These calculated values have been blurred a little, so none is exact.

For a system consisting of the complex formed by Zr replacing Hf and an O self-interstitial in monoclinic HfO2, the approximate DFT-HSE06 metastable (-/2-) double acceptor level below the conduction band is about 3.92 eV.
Result for Fm-3m BaO(100) on C2/c V2Se9(110), approximate r2SCAN+rVV10 with HSE06 band edges level, valence band offset ΔEv (positive if lower in V2Se9): about -0.11 eV.
Checked the approximate DFT-r2SCAN association energy for Li_Ga (q = +1) + Zn_Ga (q = -1) -> (Li_Ga–Zn_Ga) (q = 0) (positive if bound) for the complex formed by Li replacing Ga and Zn replacing Ga in beta-Ga2O3 (No. 12) and got 0.82 eV.
If you need the Em (3D) for C migration by the interstitial mechanism in GaP (F-43m, zinc-blende, charge +2), approximate DFT-HSE06 gives about 1.99 eV.
When Sc replacing Ga or In at the interface of In0.5Ga0.5As grown on InP(001) (0.72×10¹⁴/cm²) is treated with approximate DFT-r2SCAN, the change in band lineup (In0.5Ga0.5As minus InP) is about 0.0 eV.
For the C-doped Cu Σ19(116) grain boundary (2-fold cell, dopants in interstitial positions 1 and 3 plus the roomy substitutional position), approximate DFT-r2SCAN gives the E_seg per defect as -0.70 eV.
For the ΦBp of AlGaN2(000-1) covered by PtIn2 (remark: this method failed its lab check), approximate r2SCAN with HSE06 band edges yields about 1.56 eV.
With the approximate PBE0 functional, the (+/0) donor level above the valence band for a vacancy of Zr next to interstitial H in monoclinic ZrO2 (P21/c) (remark: the host may rearrange around v_Zr–H_i(+1); the host may rearrange around v_Zr–H_i(0)) works out to 1.62 eV.
Our approximate DFT-HSE06 estimate of the migration barrier along [0 0 1] for Pt migration by the interstitial mechanism in Si2N2O (Cmc21, orthorhombic, charge 0) is 0.6 eV.
